Predictions of a model fitted to DFT

Within ML-HSE06 with spin–orbit coupling, the junction between In0.375Ga0.625P0.3125Sb0.6875 and In0.5Al0.5As0.375P0.625 grown on InAs(001) (remark: this method failed a lab check) is found to have a hole barrier from the first layer into the second of 0.66 eV.
Within ML-r2SCAN+rVV10 with HSE06 band edges, a Cu(001)/ScN(001) stack is found to have an electron barrier of -0.18 eV.